Estimates for ideal, clean interfaces

With surrogate r2SCAN+rVV10, we obtain for hcp Lu(0001)/cubic Laves phase YPt₂(110) an ideal work of separation (W_sep) of 4 J/m².
Calculations on rhombohedral RbTmO₂(101̄4)/M-LiTa₃O₈(110) with surrogate r2SCAN+rVV10 yield an ideal work of separation (W_sep) of 0.68 J/m².
With surrogate r2SCAN+rVV10, we obtain for cubic TaC(100)/δ-ZnCl₂(110) (remark: this method failed a lab check: work of separation) an ideal work of separation (W_sep) of 0.7 J/m².
Calculations on tetragonal TeO₂(100)/rhombohedral RbHoO₂(101̄4) with surrogate r2SCAN+rVV10 yield an ideal work of separation (W_sep) of 0.96 J/m².
With surrogate r2SCAN+rVV10, we obtain for hexagonal NbAu₂(101̄0)/cubic LaRu₂(100) an ideal work of separation (W_sep) of 4.21 J/m².
Calculations on P4/mmm FeNi(001) on P4/nmm SmSF(001) with surrogate r2SCAN+rVV10 (remark: this method failed a lab check: work of separation) yield an ideal work of separation (W_sep) of 2.04 J/m².
With surrogate r2SCAN+rVV10, we obtain for a TiAl(101) coating on cuprite-type Cu₂O(111) (remark: this method failed a lab check: a work of adhesion's change between two substrates) a separation work of 3.06 J/m².
With surrogate r2SCAN+rVV10, we obtain for F-43m AlSb(100) on I-43m Ca4Al6O13(100) an ideal work of separation (W_sep) of 1.11 J/m².
With surrogate r2SCAN+rVV10, we obtain for trigonal IrGe₄(101̄1)/orthorhombic BaPd(111) an ideal work of separation (W_sep) of 1.75 J/m².
With surrogate r2SCAN+rVV10, we obtain for I4/mcm Ir3Si(110) on P4/nmm SnO(001) (remark: this method failed a lab check: work of separation) an ideal work of separation (W_sep) of 2.51 J/m².
With surrogate r2SCAN+rVV10, we obtain for bcc Cr(100)/fcc Pt(100) an ideal work of separation (W_sep) of 5.04 J/m².
Calculations on rhombohedral SbI₃(011̄2)/hexagonal Li₃P(101̄0) with surrogate r2SCAN+rVV10 yield an ideal work of separation (W_sep) of 0.87 J/m².